Estimated by a model fitted to DFT

Formula	Space group	Case	Method	Result
zinc blende SiGe	-	K interstitial adjacent to a Ga atom occupying a Si lattice site (K(i)–Ga(Si)), ordered alloy	ML-predicted HSE06 hybrid DFT	pairing energy (Ga(Si) (q = -1) + K(i) (q = +1) ⇌ (Ga(Si)–K(i)) (q = 0), positive means attraction) 0.45 eV
C	Fd-3m	C vacancy adjacent to a substitutional B impurity (VC–BC)	ML-predicted HSE06 hybrid DFT	pairing energy (B(C) (q = -1) + Va(C) (q = -2) ⇌ (B(C)–Va(C)) (q = -3), positive means attraction) 1.3 eV
cubic In2O3	-	Re atom occupying an In lattice site adjacent to a B atom occupying an In lattice site (ReIn–BIn)	ML-predicted HSE06 hybrid DFT	pairing energy (B(In) (q = 0) + Re(In) (q = +2) ⇌ (B(In)–Re(In)) (q = +2), positive means attraction) 0.53 eV
indium gallium zinc oxide InGaZnO4	P2/m	W atom occupying a Zn lattice site adjacent to a Nb atom occupying a Ga lattice site (WZn–NbGa), ordered alloy	ML-HSE06 hybrid DFT	pairing energy (Nb(Ga) (q = +2) + W(Zn) (q = +2) ⇌ (Nb(Ga)–W(Zn)) (q = +4), positive means attraction) -1.02 eV